Estimates for ideal, clean interfaces

Fm-3m CaS(100) deposited on I-42m Cu$_{2}$ZnSiTe$_{4}$(110) by estimated r²SCAN+rVV10 → work per unit area to separate the interface into two free surfaces 0.54 J/m^2
Sn(100) in contact with CoSi(001) (FeSi structure) by estimated r²SCAN+rVV10 (remark: this method has passed no lab check, and failed one on pairs that react) → reversible work per unit area to separate the interface into two free surfaces 1.82 J/m^2
Mg(0001) in contact with Sn-ended SrSnO$_{3}$(010) (orthorhombic perovskite structure) by estimated r²SCAN+rVV10 (remark: this method failed a lab check: a work of adhesion's change between two substrates) → reversible work per unit area to separate the interface into two free surfaces 2.53 J/m^2
Bi(0001) in contact with TiO$_{2}$(110) (rutile structure) by estimated r²SCAN+rVV10 (remark: this method failed a lab check: a work of adhesion's change between two substrates) → reversible work per unit area to separate the interface into two free surfaces 0.5 J/m^2